Approximate values from a learned model:

## In9Ir2Sr (P6/mmm, #191)
ML-DFT (r2SCAN) results
real part ε_1 of the complex permittivity for 633 nm light: -2.0

## PtHfCu6 (Ama2)
ML-DFT (r2SCAN) results
real part ε_1 of the complex permittivity for 633 nm light: -1.1

## V2WIr (Pmma)
ML-DFT (r2SCAN) results
real part ε_1 of the complex permittivity for 633 nm light: 0.9

## YFeBi2 (P4/nmm)
ML-r2SCAN+rVV10 results
real part ε_1 of the complex permittivity for 633 nm light: -0.4